ML-r2SCAN+U gives FeHfIr₂O₆ (Cmmm, No. 65) a glass limit of κ_lat of 1.23 W/m-K.
ML-r2SCAN+rVV10 predicts that Cs₂CrCl₆ (Fm3̄m, No. 225) (remark: probably metallic, and in good metals electrons carry most of the heat) has a glass limit of κ_lat of 0.319 W/m-K.